Estimates for ideal, clean interfaces

Task: estimate the surrogate r2SCAN+rVV10 result for hexagonal Ti2AlC(0001) on top of orthorhombic SrCaSn(100) (remark: this method failed a lab check: work of separation).
Answer: work of separation 1.4 J/m²

Task: estimate the surrogate r2SCAN+rVV10 result for tetragonal TiAl3(101) on top of rhombohedral AgInO2(01-12) (remark: this method failed a lab check: work of separation).
Answer: work of separation 2.6 J/m²

Task: estimate the surrogate r2SCAN+rVV10 result for B2 TiRe(110) on top of cubic TiW(100) [bcc (100)].
Answer: work of separation 4.8 J/m²

Q: What does surrogate r2SCAN+rVV10 give for Pt(111) on Ni2B(112) (CuAl2 structure) (remark: this method has passed no lab check, and failed one on pairs that react)?
A: The work of separation is 4.1 J/m².